Surrogate-model predictions

crystal & theory & remark & work of separation [J/m2] \\
\hline
Na(110) deposited on CoSi₂(110) & ML-r2SCAN+rVV10 & this method has passed no lab check, and failed one on pairs that react & 1.5 \\
Pmn21 Te2SO7(010) on Fm-3m NaCl(100) & ML-r2SCAN+rVV10 & - & 0.11 \\
CsCl-type HoMg(100)/cubic SrO(100) interface & ML-r2SCAN+rVV10 & this method failed a lab check: work of separation & 1.81 \\
monoclinic MoO₂(010)/cubic Ir(111) interface & ML-r2SCAN+rVV10 & - & 2.32 \\
tetragonal NbP(101)/L12 ThRh₃(110) interface & ML-r2SCAN+rVV10 & - & 4.51 \\
P-6m2 GaSe(0001) on P21/c NdPO4(010) & ML-r2SCAN+rVV10 & - & 0.23 \\
Pnma TlAgTe(001) on P42/mnm SnO2(101) & ML-r2SCAN+rVV10 & - & 0.88 \\
hexagonal AuSn(0001)/rhombohedral LaAlO₃(011̄2) interface & ML-r2SCAN+rVV10 & this method failed a lab check: work of separation & 1.28 \\
Pnma BaI2(100) on P-421m BaSe3(001) & ML-r2SCAN+rVV10 & - & 0.57 \\
orthorhombic CoB(210)/hexagonal Ru(101̄0) interface & ML-r2SCAN+rVV10 & - & 4.66 \\
R-3m Bi4Se3(0001) on Fm-3m SrF2(111) & ML-r2SCAN+rVV10 & this method failed a lab check: work of separation & 0.29 \\
cubic Ca(111)/AlB2-type ThNi₂(101̄0) interface & ML-r2SCAN+rVV10 & - & 2.75 \\
tetragonal NbTe₄(110)/cubic Ir(110) interface & ML-r2SCAN+rVV10 & - & 2.41 \\
cubic Laves phase YRh₂(110)/SiC(110) [F4̄3m] interface & ML-r2SCAN+rVV10 & this method failed a lab check: work of separation & 3.87 \\
fluorite-type PtIn₂(111)/cubic GaSb(111)B interface & ML-r2SCAN+rVV10 & this method failed a lab check: work of separation & 1.26 \\
body-centered cubic Li(100)/B2 TmTl(110) interface & ML-r2SCAN+rVV10 & - & 1.42 \\
tetragonal NbTe₄(100)/cubic NbN(100) interface & ML-r2SCAN+rVV10 & - & 0.94 \\
cubic Cu₃Au(111)/orthorhombic MoO₃(100) interface & ML-r2SCAN+rVV10 & this method failed a lab check: work of separation & 0.76 \\
P-3m1 NiTe2(0001) on P-3m1 AgScSe2(0001) & ML-r2SCAN+rVV10 & this method failed a lab check: work of separation & 0.84 \\
CuAu-type NbIr(100)/orthorhombic LaGaO₃(100) interface & ML-r2SCAN+rVV10 & this method failed a lab check: work of separation & 3.1 \\
cubic AcH₂(110)/cubic BN(110) interface & ML-r2SCAN+rVV10 & this method failed a lab check: work of separation & 1.11 \\
Cmcm TiSi2(010) on C2/m ZnV2O6(10-1) & ML-r2SCAN+rVV10 & this method failed a lab check: work of separation & 2.15 \\
rhombohedral LiPb(112̄0)/cubic HfPdSn(110) interface & ML-r2SCAN+rVV10 & this method failed a lab check: work of separation & 1.81 \\
orthorhombic V₃B₄(110)/rhombohedral KHoS₂(0001) interface & ML-r2SCAN+rVV10 & this method failed a lab check: work of separation & 0.42 \\